Surrogate-model predictions

Arsenic replacing a gallium atom next to lithium substituting for gallium in β-Ga2O3 was studied in surrogate HSE06 (remark: shallow levels aren't counted), where its +2/+1 level relative to the VBM equals 0.73 eV.
Within ML-HSE06, a Ga atom occupying a Zn site paired with Re replacing a Zn atom in zinc-blende ZnSe in F-43m (remark: shallow levels aren't counted) is found to have a +3/+2 thermodynamic level (from VBM) of 0.05 eV.
Within ML-estimated HSE06, Si occupying one Y site adjacent to substitutional C on the O site in cubic Y2O3 in Ia-3 (remark: shallow levels aren't counted) is found to have a (+5/+3) level measured from the valence band maximum of 2.35 eV.
Within estimated HSE06, one Ni atom in an interstitial position in the first coordination shell of the C_N substitutional defect in wurtzite GaN (remark: shallow levels aren't counted) is found to have a 0/-1 ionization level above the VBM of 2.54 eV.
Within surrogate HSE06, the nearest-neighbour configuration of the As-on-N substitution and Si at a site normally held by Al in w-AlN (remark: shallow levels aren't counted) is found to have a +3/+2 level, VBM-referenced of 0.07 eV.
The first-neighbour pair formed by an extra K atom between lattice sites and a single La atom replacing Hf in hafnon, HfSiO4 was studied in ML-estimated HSE06 (remark: shallow levels aren't counted), where its transition level above valence band (0/-2) equals 6.49 eV.
Within estimated HSE06, B at a site normally held by Sr paired with the Si_Ti substitutional defect at nearest-neighbour distance in tetragonal SrTiO3 (remark: shallow levels aren't counted) is found to have a +1/-1 thermodynamic level (from VBM) of 3.19 eV.
Within ML-predicted HSE06, the N_C-Co_i pair in 4H-SiC (remark: shallow levels aren't counted) is found to have a ε(+1/0) referenced to the valence band edge of 2.31 eV.
Within ML-estimated HSE06, C on B's site next to Nb on B's site in BN in F-43m (remark: shallow levels aren't counted) is found to have a -1/-2 level, VBM-referenced of 5.64 eV.
Within estimated HSE06, substitutional Cd on the In site paired with an extra O atom between lattice sites at nearest-neighbour distance in InGaZnO4 in P2/m (an ordered alloy) (remark: shallow levels aren't counted) is found to have a location of ε(0/-1) above the valence band edge of 1.42 eV.
Within surrogate HSE06, the P_O-Sc_Ce pair in fluorite CeO2 (remark: shallow levels aren't counted) is found to have a transition level above valence band (+2/0) of 2.22 eV.
An As atom occupying an O site next to a Na_i interstitial in α-quartz SiO2 was studied in ML-HSE06 (remark: shallow levels aren't counted), where its thermodynamic 0/-2 level above the valence band equals 7.23 eV.
A complex of a Fe atom at an interstitial site and a Fe interstitial in Si-I was studied in surrogate HSE06 (remark: shallow levels aren't counted), where its location of ε(+2/+1) above the valence band edge equals 0.39 eV.
Within ML-HSE06, an Y atom occupying a Si site paired with interstitial H in sinoite (Si2N2O) (remark: shallow levels aren't counted) is found to have a position of the +1/0 level above the VBM of 0.55 eV.
Within ML-HSE06, As in place of one S atom next to a Ta_Mo substitution in molybdenite (MoS2) in P63/mmc (remark: shallow levels aren't counted) is found to have a 0/-1 charge-state transition energy above the VBM of 0.36 eV.
A complex of Cd substituting for Sn and a single In atom replacing Sn at nearest-neighbour separation in rutile SnO2 in P42/mnm was studied in estimated HSE06 (remark: shallow levels aren't counted), where its transition level for -2/-3 relative to the VBM equals 1.89 eV.
Within ML-HSE06, substitutional N on the O site adjacent to Sc on the Hf sublattice in monoclinic HfO2 in P21/c (remark: shallow levels aren't counted) is found to have a transition level above valence band (+2/+1) of 1.68 eV.
Hafnium replacing an aluminum atom beside barium at an aluminum site in θ-Al2O3 in C2/m was studied in ML-estimated HSE06 (remark: shallow levels aren't counted), where its transition level above valence band (+1/0) equals 1.21 eV.
Within surrogate HSE06, the Re_Si-Zr_Si pair in beta-Si3N4 in P63/m (remark: shallow levels aren't counted) is found to have a +1/0 level relative to the VBM of 2.73 eV.
Within ML-predicted HSE06, a hafnium atom occupying a zirconium site next to indium replacing a zirconium atom in HfZrO4 in Pc (an ordered alloy) (remark: shallow levels aren't counted) is found to have a +1/0 thermodynamic level (from VBM) of 0.54 eV.
Within surrogate HSE06, substitutional lutetium on the tin sublattice paired with a tellurium atom occupying an oxygen site in litharge-type SnO (remark: shallow levels aren't counted) is found to have a ε(+1/0) above the valence band maximum of 0.24 eV.
The first-neighbour pair formed by the F_O substitutional defect and one C atom in place of a host O atom in MgO in Fm-3m was studied in ML-estimated HSE06 (remark: shallow levels aren't counted), where its ε(+3/+2) − E_V equals 1.87 eV.
Within ML-estimated HSE06, Cl on the O sublattice with As occupying one O site as its nearest neighbour in monoclinic ZrO2 (remark: shallow levels aren't counted) is found to have a ε(+3/+2) above the valence band maximum of 2.07 eV.
Substitutional Sc on the Al site adjacent to Ca substituting for Al in zinc-blende AlAs was studied in estimated HSE06 (remark: shallow levels aren't counted), where its transition level for +1/0 relative to the VBM equals 0.08 eV.
The In_Be substitutional defect immediately neighbouring B on the Be sublattice in wurtzite BeO was studied in estimated HSE06 (remark: shallow levels aren't counted), where its transition level above valence band (0/-2) equals 7.54 eV.
The Ta_La-Ti_La pair in hexagonal La2O3 in P-3m1 was studied in ML-estimated HSE06 (remark: shallow levels aren't counted), where its transition level above valence band (0/-1) equals 4.53 eV.
I on As's site next to Se on As's site in zinc-blende GaAs was studied in surrogate HSE06 (remark: shallow levels aren't counted), where its ε(+3/+1) − E_V equals 0.97 eV.
The Al_Ti-K_i complex in rutile TiO2 in P42/mnm was studied in ML-estimated HSE06 (remark: shallow levels aren't counted), where its transition level above valence band (+1/0) equals 0.36 eV.
A complex of Cu on the In site and the O vacancy in bixbyite In2O3 was studied in ML-HSE06 (remark: shallow levels aren't counted), where its ε(+1/0) referenced to the valence band edge equals 1.09 eV.
Hf on Zn's site next to Zr on Zn's site in zinc-blende ZnTe was studied in ML-estimated HSE06 (remark: shallow levels aren't counted), where its transition level above valence band (+4/+2) equals 0.61 eV.